Properties predicted by machine learning for known or invented materials (not first-principles results).

With ML-DFT-r2SCAN, we obtain for the Ni impurity in Rh at T = 800 K an intergranular segregation free energy of -0.21 eV.
Calculations on the Mg impurity in Al at T = 550 K with ML-DFT-r2SCAN yield an intergranular segregation free energy of -0.32 eV.
Calculations on the Pb impurity in Ir at T = 800 K with ML-DFT-r2SCAN yield an intergranular segregation free energy of -1.28 eV.
Calculations on Ba in Au at 400 K with ML-DFT-r2SCAN yield an intergranular segregation free energy of -1.71 eV.
With ML-DFT-r2SCAN, we obtain for the Se impurity in Cu at T = 700 K an intergranular segregation free energy of -0.80 eV.
Calculations on the Zn impurity in Au at T = 850 K with ML-DFT-r2SCAN yield an intergranular segregation free energy of -0.19 eV.
Calculations on the As impurity in Rh at T = 450 K with ML-DFT-r2SCAN yield an intergranular segregation free energy of -0.90 eV.
With ML-DFT-r2SCAN, we obtain for the Li impurity in Ta at T = 800 K an intergranular segregation free energy of -0.89 eV.
With ML-DFT-r2SCAN, we obtain for Ir in Pt at 900 K an intergranular segregation free energy of 0.05 eV.
With ML-DFT-r2SCAN, we obtain for the H impurity in Ni at T = 400 K an intergranular segregation free energy of -0.32 eV.
Calculations on the Tc impurity in Mo at T = 500 K with ML-DFT-r2SCAN yield an intergranular segregation free energy of -0.40 eV.
With ML-DFT-r2SCAN, we obtain for the O impurity in Ni at T = 900 K an intergranular segregation free energy of -1.26 eV.
Calculations on the Hg impurity in Ir at T = 650 K with ML-DFT-r2SCAN yield an intergranular segregation free energy of -0.98 eV.
With ML-DFT-r2SCAN, we obtain for the Zr impurity in Au at T = 400 K an intergranular segregation free energy of -0.24 eV.
With ML-DFT-r2SCAN, we obtain for Te in Ir at 600 K an intergranular segregation free energy of -1.33 eV.